Estimates, from a fitted model

Columns: ML-estimated volume per atom [Å³]; ML-estimated Debye temperature [K]
Ca0.1TiYb0.9Ir | 19.5, 217
C4SF4O2 | 13.6, 198
Cr₂H₄AuF₁₆ | 12.1, 215
Cr₂FeF₁₂ (chromium iron fluoride) | 12.9, 290
KV₃O₈ (potassium vanadium oxide) | 13.6, 380
TbRuB14 | 8.4, 868
hexagonal Tb₃CdGaS₇ (terbium cadmium gallium sulfide) (P6₃) | 22, 277
CuSe0.1S0.9O4 | 11.5, 409
Ho₃CoRh₂I₃O₇ | 18.6, 233
Ba₂LiCoB₃O₈ | 12.3, 409
Cs₂Hg₂PtI₈ (cesium mercury platinum iodide) | 42, 92.0
GdCuSb₂ (gadolinium copper antimonide) | 23, 210
NdAgS₂ (neodymium silver sulfide) | 22, 249
BaMn₂SeO₈ | 13.3, 354
orthorhombic NaCuP₃O₉ (P2₁2₁2₁) | 12.2, 429
Ba₃CdO₄ (barium cadmium oxide) | 19.2, 280